README: all listed values are machine-learned estimates of what the stated method would give and should not be cited as calculations or measurements. Some random noise has been added.

For the relaxed film-substrate work of separation of the W(110)/PtSi(111) stack with oxygen at a dose of 9.0e14 cm^-2 between the layers (remark: this method has passed no lab check, and failed one on pairs that react), ML-r2SCAN+rVV10 yields 1.68 J/m².
Within the ML-r2SCAN+rVV10 approximation, the relaxed work of separation (cost per unit area of detaching the film, with the impurity on the more favourable face) for Rh(111) deposited over oxygen at 4.3 atoms per nm² on LaAlO₃(10-10) (remark: this method failed a lab check: a work of adhesion's change between two substrates) takes the value 1.34 J/m².
Note that the ML-r2SCAN+rVV10 work of separation (relaxed, with the impurity staying on whichever surface gives the lower energy) for Sb(0001) bonded to W₂B(101) with a sheet density of 3.0e14 oxygen atoms per cm² in between (remark: this method has passed no lab check, and failed one on pairs that react) is 1.3 J/m².
Our ML-r2SCAN+rVV10 estimate of the interfacial work of separation for an overlayer of Mo(110) on C-terminated W₂C(110) with 7.5 sulfur atoms per square nanometre at the buried interface (remark: this method has passed no lab check, and failed one on pairs that react) is 0.96 J/m².
In this work, the work of separation after relaxation for the Cu(001)/4H-type SiC(11-20) junction incorporating carbon impurities at 8.4e14 cm⁻² (remark: not checked against measurements) at the ML-DFT (r2SCAN) level is 1.41 J/m².
For a system consisting of Cu(001) deposited over 3.0 atoms of carbon per square nanometre on Sb₂O₃(100) (remark: not checked against measurements), the ML-DFT (r2SCAN) relaxed separation work (lower of the values for leaving the impurity on the film or on the substrate) is about 0.0 J/m².
For PdCoO₂(01-12) coated with Rh(001), with a sheet density of 7.0e14 oxygen atoms per cm² at the boundary (remark: not checked against measurements), the film-substrate work of separation (including relaxation, with the impurity remaining on the surface where it is more stable) at the ML-DFT (r2SCAN) level of theory is 1.50 J/m².
Here the interfacial work of separation (both surfaces relaxed, impurity retained by the one that binds it more strongly) for Cr(110) deposited over fluorine at a coverage of 2/3 ML on VC(110) (remark: not checked against measurements) is given by ML-DFT (r2SCAN) as about 1.5 J/m².
For Au(001) on YF₃(111) with carbon at a coverage of 0.80 ML between them (remark: this method failed a lab check: a work of adhesion's change between two substrates), the interfacial work of separation at the ML-r2SCAN+rVV10 level of theory is 0.4 J/m².
